Neural-network predictions for possibly hypothetical materials (not first-principles results).

- La2Si2O7 (space group C2/m), Cl on O's site: ML-DFT-HSE06 (remark: further charges may be stable) acceptor level (1−/0) above Ev 5.42 eV
- Ti₂(CN₂)N₂ (space group P-3m1), point defect Nᵢ: ML-DD-RSH-CAM (remark: further charges may be stable) acceptor level (1−/0) above Ev 1.44 eV